Approximate values: calculated results with some random noise added.

The ideal work of separation (W$_{sep}$) obtained with approximate r²SCAN+rVV10 for Rh(001) on SrO(110) (rock salt structure) (remark: this method failed a lab check: a work of adhesion's change between two substrates) is 2.29 J/m².
The separation work for ZnIn$_{2}$Te$_{4}$(100) (I-4) covered by IrO$_{2}$(110) (P4$_{2}$/mnm) (remark: this method failed a lab check: work of separation), according to approximate r²SCAN+rVV10, is about 1.55 J/m².
For the separation work of Cmce Bi2TeO6(010) on Pnma CaMnO3(010), approximate r²SCAN+rVV10 yields 2.36 J/m².
For AlP(110) (F-43m) covered by Cr(100) (Im-3m) (remark: this method failed a lab check: work of separation), approximate r²SCAN+rVV10 gives the separation work as about 1.9 J/m².
Approximate r²SCAN+rVV10 separation work for PtGe$_{2}$(101) (Pnnm) covered by Pd$_{13}$Te$_{3}$(100) (Fd-3m): about 2.77 J/m².
For the separation work for SiO$_{2}$(100) (P4$_{1}$2$_{1}$2) covered by Ta(110) (Im-3m) (remark: this method failed a lab check: work of separation), the approximate r²SCAN+rVV10 value is 2.53 J/m².
With approximate r²SCAN+rVV10, the ideal work of separation (W$_{sep}$) for Cu$_{3}$Au(111) on LiTaO$_{3}$(11−20) (remark: this method failed a lab check: a work of adhesion's change between two substrates) is about 0.56 J/m².
In this work, the separation work for CdSe(110) (F-43m) covered by BN(0001) (P6$_{3}$/mmc) at the approximate r²SCAN+rVV10 level is about 0.23 J/m².
Using approximate r²SCAN+rVV10, we find that the separation work for TlInS$_{2}$(10-12) (P6$_{3}$/mmc) covered by Sr$_{2}$Ta$_{2}$O$_{7}$(010) (Cmcm) is about 0.38 J/m².
In approximate r²SCAN+rVV10, the separation work associated with TiAl(101) (P4/mmm) covered by Pd(111) (Fm-3m) is about 5.68 J/m².
Q: What is the approximate r²SCAN+rVV10 separation work for GaSb(110) (F-43m) covered by YF$_{3}$(010) (Pnma)? A: about 0.61 J/m².
The approximate r²SCAN+rVV10 separation work for BaTiO$_{3}$(100) (Amm2) covered by Ti(10-11) (P6$_{3}$/mmc) (remark: this method failed a lab check: work of separation) is about 4.29 J/m².
Entry for BaSiO$_{3}$(001) (P2$_{1}$2$_{1}$2$_{1}$) covered by Si$_{3}$N$_{4}$(11-20) (P6$_{3}$/m): approximate r²SCAN+rVV10 separation work = 1.52 J/m².
For reference, the approximate r²SCAN+rVV10 ideal work of separation (W$_{sep}$) for W(110) on Mo-ended MoC(0001) (tungsten carbide structure) is about 6.33 J/m².
The approximate r²SCAN+rVV10 functional places the separation work for Ba$_{3}$V$_{2}$O$_{8}$(0001) (R-3m) covered by Nb$_{2}$O$_{5}$(100) (C2/c) at 0.6 J/m².
If you need the separation work for Cs$_{2}$TeCl$_{6}$(100) (Fm-3m) covered by TaN(10-10) (P-6m2) (remark: this method failed a lab check: work of separation), approximate r²SCAN+rVV10 gives 0.05 J/m².
